Estimates from a network trained on simulations for possibly hypothetical materials (not first-principles results).

Compound & Symmetry & Functional & Static k value \\
\hline
Nd$_{3}$Cu$_{3}$Sb$_{4}$ & I$\bar{4}$3d, No. 220 & ML-r2SCAN and r2SCAN+rVV10 & 28 \\
CsInSb$_{4}$ & P2$_{1}$2$_{1}$2, No. 18 & ML-r2SCAN meta-GGA & 14 \\
Li$_{2}$GaAlO$_{4}$ & P2/m, No. 10 & ML-HSE06 hybrid DFT & 13 \\
Na$_{4}$Ti$_{3}$Cr$_{5}$Ge$_{3}$O$_{19}$ & P$\bar{1}$, No. 2 & ML-r2SCAN+U and HSE06 & 13 \\